This document contains no calculations or measurements, only machine-learned estimates of what each named method would give. Some random noise has been added.

Estimated r2SCAN interface segregation energy for the F_i defect at the junction of Pd2As and Si(001) (remark: an idealized interface): -0.54 eV.
This section concerns the Nb adatom immediately neighbouring one Hf atom in place of a host Mo atom in monolayer MoS2, whose pair binding energy (energy of the isolated neutral defects minus that of the neutral pair) in estimated HSE06 is about 1.3 eV.
For the best-site segregation energy of an interstitial C atom at the V5Si3/SiGe(001) interface (remark: an idealized interface), estimated r2SCAN yields -2.9 eV.
Estimated HSE06 | N substituting for O as a nearest neighbour of Bi at a site normally held by Hf in monoclinic HfO2 | defect-pair binding energy (all species neutral, positive for attraction) | 3.26 eV
The entry for the nearest-neighbour configuration of Ni at an interstitial site and a single Si vacancy in ZrSiO4 (remark: all defects neutral) records the estimated HSE06 pair binding energy as about 10.36 eV.
System: the 1NN complex of Be on the Ge sublattice with the Ru_i defect in GeO2 (P42/mnm); functional: estimated HSE06; binding energy (cost of moving the two defects far apart, all species neutral): 5.5 eV.
